This document contains no calculations or measurements, only machine-learned estimates of what each named method would give. Some random noise has been added.

Going by ML-predicted r2SCAN, the relaxed separation work for an interface holding a sheet density of 5.2e14 P atoms per cm² between Mo(110) and ZrO2(210) (polar orthorhombic hafnia structure) (remark: not checked against measurements) should be 0.4 J/m².
The ML-predicted r2SCAN prediction for the relaxed film-substrate work of separation of rhombohedral perovskite-type LaAlO3(11-20) coated with Na(110), with S at a coverage of 0.83 ML at the boundary (remark: not checked against measurements) is 0.99 J/m².
Based on ML-predicted HSE06, the pairwise binding energy for interstitial S as a nearest neighbour of interstitial Pd in Ga2O3 (remark: all defects neutral) is estimated at 3.2 eV.
The relaxed film-substrate work of separation for ZrO2(101) (tetragonal zirconia structure) coated with W(110), with N at 13.2 atoms per nm² at the boundary (remark: this method failed a lab check: a work of adhesion's change between two substrates), according to ML-predicted r2SCAN+rVV10, is 1.3 J/m2.
Evaluating the pair binding energy (energy of the isolated neutral defects minus that of the neutral pair) for an interstitial Co atom next to the Cu_Si substitutional defect in SiGe, ordered as zinc blende (the real alloy is random) with ML-predicted HSE06 gives 1.5 eV.
ML-predicted r2SCAN+rVV10 | ruthenium diboride-type RuB2(110) covered first with 0.75 ML of H and then with Ir(001) (remark: this method has passed no lab check, and failed one on pairs that react) | relaxed separation work (lower of the values for leaving the impurity on the film or on the substrate) | 3.11 J/m2
ML-predicted HSE06 predicts the pairwise binding energy for Ni substituting for Be and Ru at an interstitial site in adjacent positions in the wurtzite BeO lattice (remark: all defects neutral) to be 2.9 eV.
At the ML-predicted r2SCAN level, the solute segregation energy (energy with the dopant at its preferred interface site less that with it in the semiconductor) for the Ni2Si (Co2Si type)/SiGe(001) heterointerface hosting Te at a site normally held by Si (remark: an idealized interface) is about -2.01 eV.
For one Cl atom in place of a host O atom and a single F atom replacing O side by side in La2O3, ML-predicted HSE06 gives the defect-pair binding energy (all species neutral, positive for attraction) as 0.40 eV.
According to ML-predicted r2SCAN, the segregation energy per dopant atom for the La5Si3/Si(001) interface with a single C interstitial (remark: an idealized interface) equals about -2.6 eV.
For the neutral-interstitial binding energy for one F atom in an interstitial position trapped by the SiV complex in germanium, the ML-predicted HSE06 value is about 2.5 eV.
Note that the ML-predicted HSE06 stepwise interstitial binding energy for Ge containing Co at an interstitial site attached to a vacancy with three Ga on neighbouring lattice sites (remark: all defects neutral) is about 2.6 eV.
The ML-predicted HSE06 prediction for the pairwise binding energy of one Ca atom in place of a host Si atom as a nearest neighbour of Cr at an interstitial site in silicon (remark: all defects neutral) is about 2.3 eV.
Our ML-predicted HSE06 estimate of the pair binding energy (energy of the isolated neutral defects minus that of the neutral pair) for the O_i defect paired with the F_i defect at nearest-neighbour distance in GaP is 1.51 eV.
For reference, the ML-predicted HSE06 pairing energy (isolated neutral defects minus neutral pair, positive if bound) for silicon containing Re on a host lattice site and an extra C atom between lattice sites as nearest neighbours is 2.4 eV.
